Rb9Dy3Al4Ga3As12 in Pmc21, No. 26 by ML-r2SCAN+rVV10 => formation energy from the elements -0.83 eV per atom
melt-quenched amorphous Ti66Ca24Fe10 by ML-r²SCAN (remark: a learned potential made the glass) => mass per unit volume 3.45 g cm⁻³